Surrogate-model predictions

Crystal  Symmetry  Case  Functional  Result
bromellite (BeO)  -  Y on the Be site beside a La_Be substitution  surrogate HSE06  charge-conserving binding energy for La_Be(-1) + Y_Be(-1) → La_Be–Y_Be(-2) 1.33 eV
tetragonal SrTiO3  -  interstitial Cr next to interstitial K  surrogate HSE06  complex binding energy with E_F at the host's own trapped hole's level -0.09 eV
2H-WSe2  P63/mmc  Nb on W's site next to Sc on W's site  ML-HSE06  binding energy at E_F = the conduction band's bottom -0.95 eV
corundum (Al2O3)  -  Sr substituting for Al in the first coordination shell of one N atom in place of a host O atom  ML-estimated HSE06  association energy for N_O(+2) + Sr_Al(0) → N_O–Sr_Al(+2) 3.13 eV